Estimates, from a fitted model

Table. ML-estimated T_m [K].
CsP$_{3}$ is 838
Ag$_{3}$GeS$_{4}$ is 1041
AgAuCo$_{4}$ is 1367
LaIr is 1787
P2Pr3 is 2007
PdBr is 759
Eu2P2O5 is 1352
Ca$_{0.27}$Ni$_{0.73}$F$_{2}$ is 1457